# A fitted model's guesses for possibly hypothetical materials (not calculations)

We ran ML-DFT (r2SCAN) on Si3Rh4Bi (R-3m) and found that its reflectivity for light of wavelength 650 nm is 53.6 %. We ran ML-DFT (r2SCAN) on LaAuZnP2 (P3m1) and found that its C11 is 158 GPa. We ran ML-HSEsol on Mg6Zn6Ge12As23H (P1) and found that its volume per atom is 22.7 Å³ per atom. When VAg6Ge3Mo2S10O3 (P-1) is calculated with ML-r2SCAN+rVV10 and r2SCAN, the effective LO phonon energy ħω_LO is 26.5 meV. When ZrNbPd (Fmm2) is calculated with ML-DFT (r2SCAN), the reflectivity for light of wavelength 633 nm is 63.3 %. When Sr2As2O7 (Cmc21) is calculated with ML-DD-r2SCANH with spin-orbit coupling, the DD-r2SCANH minimum direct gap minus fundamental gap is 0.097 eV. We ran ML-DFT (r2SCAN) on Sr3Ge6O9N4 (P3) (at T = 300 K) and found that its off-diagonal contribution to lattice thermal conductivity in percent is 41.1. When GaPtF7 (P2_1) is calculated with ML-DD-r2SCANH with spin-orbit coupling, the DD-r2SCANH minimum direct gap minus fundamental gap is 0.013 eV. When SrCaZn2 (Amm2) is calculated with ML-DFT (r2SCAN), the C44 is 14.0 GPa. When In4Ag2Te5As (Cmmm) is calculated with ML-r2SCAN+rVV10, the interband ε2 at 1.5 eV is 9.6. When Cr56Ga2Co6SiPd2 (I-4) is calculated with ML-DFT (r2SCAN), the maximum ρλ over the transport axes is 88 ×10⁻¹⁶ Ω m². When La4Be3Bi8 (I-42m) is calculated with ML-r2SCAN+rVV10, the C12 is 41 GPa. When Ba2AlAgAs2 (P-6m2) is calculated with ML-r2SCAN+rVV10, the cohesive energy of the solid is 3.82 eV per atom. When BaMnF6 (R-3m) is calculated with ML-r2SCAN shifted to the HSE06 gap, the photon energy at which the direct absorption coefficient reaches 10 μm⁻¹ is 6.12 eV. When Ti4C3 (R-3m) is calculated with ML-DFT (r2SCAN), the phonon cutoff frequency is 739 cm⁻¹. When NdCrO3 (Pnma) (at T = 300 K) is calculated with ML-r2SCAN+U, the lattice thermal diffusivity αL is 3.20 mm²/s. We ran ML-r2SCAN+rVV10 on Y3Zr11Ni2As3S19 (P-1) and found that its estimated band-gap energy (incl. SOC) is 0.00 eV. When V2TeO8 (P-3) is calculated with ML-r2SCAN+U, the electron effective mass along the c axis is 7.1 m_e. When AgCoIrSe4 (Imma) is calculated with ML-DFT (r2SCAN), the C33 is 133 GPa. We ran ML-r2SCAN+rVV10 on YAsTe3 (P212121) and found that its estimated direct band gap with SOC is 0.74 eV. We ran ML-r2SCAN+rVV10 on Sc6N5H (P-6) and found that its density is 4.13 g/cm³. When HfZr6Sc6ZnNi2 (C2/m) is calculated with ML-DFT (r2SCAN), the cohesive energy with SOC is 4.73 eV per atom. We ran ML-DFT (r2SCAN) on MnCd (Pm-3m) and found that its interband ε2 at 0.75 eV is 27.7. When LaMg2Cr3S8 (F-43m) is calculated with ML-DFT (r2SCAN), the maximum sphere-projected spin moment is 2.77 Bohr magnetons. When MgZr4Zn4Ni8Sn7 (Pm) is calculated with ML-DFT (r2SCAN), the C11 is 198 GPa. We ran ML-DFT (r2SCAN) on SrY4Mg9Zn4 (I4mm) and found that its reflectivity for light of wavelength 633 nm is 63.0 %. We ran ML-r2SCAN+rVV10 on KTmS2 (R-3c) and found that its electron effective mass along the c axis is 0.70 m_e. When ZrIrSi2 (Cmcm) is calculated with ML-DFT (r2SCAN), the magnetic moment is 0.000 μB/atom. We ran ML-r2SCAN+rVV10 on amorphous Hf91Mg9 oxynitride with 37% N (remark: a learned potential made the glass) and found that its bond length averaged over all bonds is 2.121 angstrom. We ran ML-r2SCAN shifted to the HSE06 gap on NaCdF3 (P6_322) and found that its photon energy at which the direct absorption coefficient reaches 10 μm⁻¹ is 7.15 eV. We ran ML-r2SCAN+rVV10 and r2SCAN on SrVCuH2ClO3 (P6_3mc) and found that its integrated IR intensity (strongest peak) is 2836 km/mol. When Ca3Be4Sn2Se3S3Cl10 (Pm) is calculated with ML-hybrid DFT (HSE06), the estimated smallest valence-to-conduction band separation at the same k-point is 2.53 eV.